Throughout this document, values are a machine-learned model's estimates of what the named functional would produce, not calculations or measurements. Some random noise has been added.

Evaluating the relaxed work of separation for the Rh (001)/SnO$_{2}$ (110) (rutile structure) interface with 7.0 N atoms per square nanometre (remark: not checked against measurements) with ML-r2SCAN gives 0.4 J m-2.
Next is Co at an interstitial site at an interface site in the Yb$_{3}$Ge$_{5}$/Ge (001) stack (remark: an idealized interface), where ML-r2SCAN puts the interfacial dopant segregation energy at -1.9 eV.
Based on ML-r2SCAN, the segregation energy (dopant energy at the best interface site minus that inside the semiconductor) for an interface between SiN$_{0.52}$O$_{1.22}$ and SiGe (001) containing the Mo_i defect (remark: an idealized interface; a learned potential made the glass) is estimated at -0.68 eV.
Question: For S substituting for Si at an interface site in the HfRu/Si (001) stack (remark: an idealized interface), what is the interface segregation energy (lowest-energy interface site minus semiconductor bulk site) in ML-r2SCAN? Answer: -1.7 eV.
System: the Mo$_\text{Si}$–Zr$_\text{i}$ complex in Si-I; functional: ML-HSE06; complex binding energy (positive if bound) for neutral defects: 2.3 eV.
For the Pt$_{2}$Si (ThH2 type)/Si (110) heterointerface hosting a substitutional Be atom (remark: an idealized interface), we find the ML-r2SCAN segregation energy per atom (most stable interface position minus a position inside the semiconductor) to be about -1.8 eV.
